# Neural-network predictions for real and hypothetical materials (not simulated directly)

Crystal  Symmetry  Method  Reflectance (450 nm) [%]
SrPd3CuMo  P6/mmm  ML-r²SCAN  57.3
intermetallic Ba₂Cu₅Zn₅  No. 47  ML-r²SCAN  55.5
Ca2Zn5Al3  Ibam  ML-r²SCAN  54.1
intermetallic Sr₉Mg₅Al₄  No. 123  ML-r²SCAN  57.5
intermetallic NiCo₇  No. 69  ML-r²SCAN  61.4
Sc2Ag12Pd9Au11  Cm  ML-r²SCAN  52.5
Te₃YZn₈  No. 160  ML-r²SCAN  52.2
intermetallic AlIn₄Sn  No. 15  ML-r²SCAN  85.8
intermetallic BaAuBi₃  No. 31  ML-r²SCAN+rVV10  51.7
intermetallic SmNi₄In₂  No. 140  ML-r²SCAN  46.6
intermetallic Y₂AuGa₂  No. 127  ML-r²SCAN  47.4
WFeSb (tungsten iron antimonide)  No. 62  ML-r²SCAN  51.1